Machine-learning estimates:

ML-r2SCAN+rVV10 run on Mg₃HgS₄ (space group P4̄3m) finished: hydrostatic bulk modulus = 60 GPa
ML-r2SCAN meta-GGA run on VCrZnAl (space group F4̄3m) finished: hydrostatic bulk modulus = 114 GPa
ML-r2SCAN meta-GGA run on La2MgPt3Ga4 (space group P-4m2) finished: hydrostatic bulk modulus = 108 GPa
ML-r2SCAN meta-GGA run on ScTl (space group Pm3̄m) finished: hydrostatic bulk modulus = 70 GPa